Estimates, from a fitted model

compound | ML-estimated average atomic volume [Å³]
Pr0.7Lu0.3VO4 = 14.14
Ba4Sn3S9Cl2 = 28.4
CdO6Pt2Zn = 11.29
PtCo12C6 [R-3m, No. 166] = 9.56
Be3SnF2 = 13.03
Ce33Fe13B18Si34 = 18.31
GdPSe2O8 [P2_1/m, No. 11] = 13.64
FeH3NF3 = 9.39
Ba0.43Ca1.57C2O6 [R-3m, No. 166] = 12.43
Sm2CoSb2Mo3O18 = 13.83
YRu4As12 = 17.92
Na2AsFeF7 = 13.88
Na6LaN4 [C2/c, No. 15] = 16.04
Mn3SiPd2 = 14.47
BaTiFeP2O9 [Pbca, No. 61] = 13.15
TbNi3(OH)6Cl3 = 11.52
K2Yb5B3O13 = 12.42
BaFe3P3O13 = 12.80
K2YPt3S6 = 23.0
KOF6 = 14.92
Ba2YbIn = 42.7
Be6Cd3B5O16F = 9.73
CsTaS6As [P2_1/c, No. 14] = 26.9
Bi7C12Ru8Sm21 = 21.3
Os3C8Te8 = 23.3
Na2SrV2H16S6O8 = 12.40
K2P2PtO6 = 15.78
La2YMnO6 = 13.66
Ba2NdGaO5 = 16.53
Ti4.5Zr0.5GaSb2 = 18.21
Cs2HfAg2Se4 = 31.1
TlAsS3 = 25.0